Surrogate-model predictions

Task: estimate the ML-predicted r2SCAN+rVV10 result for cubic BeSe (110)/cubic Ca2Ta2O7 (110).
Answer: work of separation per unit area 0.99 J/m^2

Q: What does ML-predicted r2SCAN+rVV10 give for cubic YMg (100)/tetragonal NdOBr (001) (remark: this method failed a lab check: work of separation)?
A: The work of separation per unit area is 0.64 J/m^2.

Task: estimate the ML-predicted r2SCAN+rVV10 result for a Mo (110) coating on corundum-structured Ga2O3 (11−20) (remark: this method failed a lab check: a work of adhesion's change between two substrates).
Answer: interface separation energy 2.79 J/m^2

Q: What does ML-predicted r2SCAN+rVV10 give for hexagonal Nb5N6 (0001)/hexagonal Na3Sb (10-10) (remark: this method failed a lab check: work of separation)?
A: The work of separation per unit area is 1.92 J/m^2.

Q: What does ML-predicted r2SCAN+rVV10 give for hexagonal MoTe2 (0001)/cubic PbS (111)?
A: The work of separation per unit area is 0.27 J/m^2.

Q: What does ML-predicted r2SCAN+rVV10 give for cubic GdSb (100)/cubic Cu3Au (111)?
A: The work of separation per unit area is 1.86 J/m^2.

Task: estimate the ML-predicted r2SCAN+rVV10 result for tetragonal CuAu (101)/cubic TiTc (111).
Answer: work of separation per unit area 3.58 J/m^2

Q: What does ML-predicted r2SCAN+rVV10 give for Pnma Ru4Si3(001) on R-3c CaCO3(10-11) (remark: this method failed a lab check: work of separation)?
A: The work of separation per unit area is 0.77 J/m^2.

Task: estimate the ML-predicted r2SCAN+rVV10 result for tetragonal MnPt (001)/orthorhombic PdSi (101).
Answer: work of separation per unit area 3.28 J/m^2

Q: What does ML-predicted r2SCAN+rVV10 give for cubic NiAl (110)/tetragonal BaWO4 (001) (remark: this method failed a lab check: work of separation)?
A: The work of separation per unit area is 0.64 J/m^2.

Q: What does ML-predicted r2SCAN+rVV10 give for Fm-3m YH2(110) on Fm-3m Ag(110)?
A: The work of separation per unit area is 1.62 J/m^2.

Q: What does ML-predicted r2SCAN+rVV10 give for tetragonal Ca2ZnN2 (001)/monoclinic HfZrO4 (001) [ferroelectric hafnia (100)]?
A: The work of separation per unit area is 1.51 J/m^2.

Q: What does ML-predicted r2SCAN+rVV10 give for tetragonal RuO2 (100)/cubic Ta (110)?
A: The work of separation per unit area is 5.36 J/m^2.

Q: What does ML-predicted r2SCAN+rVV10 give for orthorhombic YGe (010)/orthorhombic SrN6 (011) (remark: this method failed a lab check: work of separation)?
A: The work of separation per unit area is 0.91 J/m^2.

Task: estimate the ML-predicted r2SCAN+rVV10 result for a CuAu (101) coating on Y2SiO5 (−111) (remark: this method failed a lab check: a work of adhesion's change between two substrates).
Answer: interface separation energy 1.03 J/m^2

Task: estimate the ML-predicted r2SCAN+rVV10 result for cubic TaN (100)/orthorhombic PtGe2 (110).
Answer: work of separation per unit area 1.61 J/m^2

Task: estimate the ML-predicted r2SCAN+rVV10 result for cubic PrCd (110)/trigonal Er2O2Se (01-11) (remark: this method failed a lab check: work of separation).
Answer: work of separation per unit area 1.29 J/m^2

Task: estimate the ML-predicted r2SCAN+rVV10 result for R-3c LaCuO3(11-20) on I41/amd HfSiO4(101) (remark: this method failed a lab check: work of separation).
Answer: work of separation per unit area 1.41 J/m^2

Q: What does ML-predicted r2SCAN+rVV10 give for orthorhombic SrH2 (100)/rhombohedral NaHoS2 (10-11)?
A: The work of separation per unit area is 0.7 J/m^2.

Task: estimate the ML-predicted r2SCAN+rVV10 result for cubic NbC (100)/cubic TbTe (100).
Answer: work of separation per unit area 1.11 J/m^2

Q: What does ML-predicted r2SCAN+rVV10 give for cubic PdCu3 (111)/trigonal SrZn2P2 (0001) (remark: this method failed a lab check: work of separation)?
A: The work of separation per unit area is 1.91 J/m^2.

Task: estimate the ML-predicted r2SCAN+rVV10 result for cubic TaIr3 (111)/trigonal Ta2C (0001).
Answer: work of separation per unit area 6.13 J/m^2

Task: estimate the ML-predicted r2SCAN+rVV10 result for cubic Cu (111)/tetragonal CoF2 (100) (remark: this method failed a lab check: work of separation).
Answer: work of separation per unit area 0.71 J/m^2

Task: estimate the ML-predicted r2SCAN+rVV10 result for Pmn21 AgCd2GaS4(100) on Fm-3m CdO(100).
Answer: work of separation per unit area 0.82 J/m^2